Estimated by a model fitted to DFT

monoclinic Ga2O3, P_Ga-Fe_Ga complex by ML-estimated hybrid DFT (HSE06) (remark: shallow levels aren't counted) => transition level above valence band (+1/-1) 4.1 eV
monoclinic HfO2 in No. 14, Nb_Hf-As_O complex by surrogate hybrid DFT (HSE06) (remark: shallow levels aren't counted) => transition level above valence band (+2/0) 2.09 eV